Estimates, from a fitted model

# ML-estimated static dielectric constant; ML-estimated formation energy [eV/atom]; ML-estimated melting point [K]; ML-estimated band gap [eV]; ML-estimated Debye temperature θ_D [kelvin]
Ba5Mo2Ti2O15 34.2 -3.02 1844 2.72 386
Sr3CaTa2O9 25.8 -3.35 2462 4.61 428
Ca0.8Ba0.2MnO3 35.8 -2.56 1846 1.62 573
SrZr0.99Cr0.01O3 35.1 -3.66 2935 5.19 547
NdAlSi2O7 9.1 -3.44 1765 7.20 566
Mg3NiIrO6 11.0 -2.12 1714 0.94 480
PrZn4B7O16 8.6 -2.63 1488 5.67 646
Na6CaH18Pb4O21 10.1 -1.27 744 3.29 335
BaCa(MoO4)2 (I41/a, No. 88) 9.8 -2.68 1688 4.52 336
O25Sb8Sc2Sr2 13.3 -2.19 1726 3.74 478
Na2Ti(OH)6 8.8 -1.68 676 4.49 466
Ga4AsO8 10.1 -2.06 1680 4.68 519
SnEuTl2Se4 22.4 -0.90 1038 1.39 141
Ca5Nb4O15 39.7 -3.20 2006 4.06 506
CsEu(SO4)2 7.8 -2.26 1014 2.91 274
indium(III) chloride 6.4 -1.40 681 5.10 166
LiErP4WO15 8.5 -2.66 1222 3.85 410
TaTiBiO6 (Pnma) 109 -2.64 1629 3.13 397
EuBr2.98Cl0.02 (R-3, No. 148) 7.7 -2.01 873 2.41 142
AgTa0.4Nb0.6O3 (Pbcm, No. 57) 390 -2.14 1561 2.80 357
Ba0.5Sr1.5TbNbCe0.018O6.04 32.1 -3.40 2486 3.81 432
AgTa0.93Nb0.07O3 369 -2.22 1732 3.03 374
MgO6SnY2 14.5 -3.20 2363 5.03 522
CrP2Pb2O10 19.0 -2.06 1101 2.66 287
Eu2GeCl2O3 8.4 -2.74 1387 2.57 266
Bi0.56Y0.44VO4 25.8 -2.48 1491 2.59 359
RbGePO5 7.5 -2.38 1314 5.68 452
TbHfNbO6 (Pnma) 25.4 -3.52 2239 3.93 443
Cu0.2Sn0.8F2 14.9 -2.28 679 2.81 220
Mn4Al6O13 8.9 -3.04 2114 4.95 683
HoCoPt2O7 12.9 -1.60 1726 1.66 378